Rh6RuSb2 (21-31) (P-62m, No. 189); ML-RPBE; adsorption energy of atomic sulfur at the GGA-RPBE level: -1.84 eV
AgTi4 (010) (Ccce, No. 68); an ML model of the study of adsorption in HSE06+D4 (starting from r2SCAN's structures); H* adsorption energy ΔE_ads (hybrid DFT, HSE06+D4): -1.20 eV
SrGeSe2 (100) (Pnma, No. 62); ML-RPBE; RPBE Ead(CO): -0.15 eV
BiNbTe4 (101) (Pnna, No. 52); ML-r²SCAN; E_ads of NH3 (r2SCAN): -0.62 eV
ordered Ga0.75In0.25 (10-10) (P63/mmc, No. 194); an ML model of the study of adsorption in HSE06 (starting from r2SCAN's structures); HSE06 ΔE_ads(N): 0.86 eV
TiAgAl (Imma), (110) surface; ML-RPBE; adsorption energy of atomic hydrogen at the GGA-RPBE level: -0.51 eV
ZrNb2C (100) (Cmmm, No. 65); an ML model of the study of adsorption in HSE06 (starting from r2SCAN's structures); HSE06 ΔE_ads(N): -3.02 eV
MgZnMnGe2 (10-11) (P3m1, No. 156); ML-RPBE; RPBE Ead(CO): -0.56 eV
Ca3Ir2O7 (100) (P2/c, No. 13); ML-RPBE; adsorption energy of atomic oxygen at the GGA-RPBE level: 2.49 eV
Be2PbSeP4 (I-4), (100) surface; an ML model of the study of adsorption in HSE06 (starting from r2SCAN's structures); HSE06 ΔE_ads(O): -1.13 eV
RbAg5Se3 (001) (P4/nbm, No. 125); ML-BEEF-vdW, on RPBE's structures; O adsorption energy (BEEF-vdW): 2.08 eV
Sc2CoNiWSi (001) (P21/m, No. 11); ML-RPBE; adsorption energy of atomic nitrogen at the GGA-RPBE level: -1.59 eV
BaLiSiAgTe4 (01-12) (R-3m, No. 166); ML-RPBE; adsorption energy of atomic hydrogen at the GGA-RPBE level: 0.66 eV
ordered Y2Ge0.25Si1.75O7 (010) (Cm, No. 8); ML-r²SCAN; chlorine adsorption energy calculated with the r²SCAN functional: -0.44 eV
Sc5Ni2Bi (100) (I4/mcm, No. 140); an ML model of the study of adsorption in HSE06+D4 (starting from r2SCAN+rVV10's structures); adsorption energy E_ads of CO calculated using HSE06 with the D4 dispersion correction: -3.12 eV
Zr7MoN8 (100) (Fm-3m, No. 225); an ML model of the study of adsorption in HSE06+D4 (starting from r2SCAN's structures); H* adsorption energy ΔE_ads (hybrid DFT, HSE06+D4): -0.95 eV
Pt5SnP (P4/mmm), (001) surface; ML-r²SCAN; E_ads of SH (r2SCAN): -0.95 eV
Ti2NiAl3 (P63/mmc), (10-10) surface; ML-r²SCAN; E_ads of NH3 (r2SCAN): -1.19 eV
Te12W12SeS3 (I212121), (001) surface; ML-RPBE; adsorption energy of atomic hydrogen at the GGA-RPBE level: 0.04 eV
NaLiSnTe2 (Pnma), (210) surface; ML-r²SCAN; fluorine adsorption energy calculated with the r²SCAN functional: -0.42 eV
CaZn2P2 (10-11) (P-3m1, No. 164); an ML model of the study of adsorption in HSE06 (starting from r2SCAN+rVV10's structures); HSE06 ΔE_ads(S): 0.03 eV
Mo2Fe3B2 (Cmmm), (010) surface; ML-r²SCAN; fluorine adsorption energy calculated with the r²SCAN functional: -1.31 eV
LaPd2Mg (Pnma), (100) surface; an ML model of the study of adsorption in HSE06 (starting from r2SCAN's structures); HSE06 ΔE_ads(H): -0.52 eV
CuSbTe2 (I-42d), (110) surface; ML-RPBE; adsorption energy of atomic oxygen at the GGA-RPBE level: 1.49 eV
IrNb4C4 (I4/m), (100) surface; ML-BEEF-vdW, on RPBE's structures; H adsorption energy (BEEF-vdW): -0.53 eV
Sr2Pd4Si2As (100) (I-4m2, No. 119); ML-RPBE; RPBE Ead(CO): -0.86 eV
SrPt2Si3 (20-1) (C2/m, No. 12); ML-RPBE; RPBE Ead(CO): -0.65 eV
NiMo2O7 (10-1) (P21, No. 4); an ML model of the study of adsorption in HSE06+D4 (starting from r2SCAN's structures); adsorption energy E_ads of H2O calculated using HSE06 with the D4 dispersion correction: -1.09 eV
MgCu4Si8Ni8Au3 (100) (Pmmn, No. 59); ML-RPBE; RPBE Ead(H2O): -0.51 eV
Sr6GaSi2 (121) (Immm, No. 71); ML-RPBE; RPBE Ead(NH): -0.81 eV
FeRhSn4 (001) (P-1, No. 2); ML-RPBE; adsorption energy of atomic sulfur at the GGA-RPBE level: -0.42 eV
Zr3Lu2 (211) (P4/mbm, No. 127); ML-r²SCAN; hydrogen adsorption energy calculated with the r²SCAN functional: -1.22 eV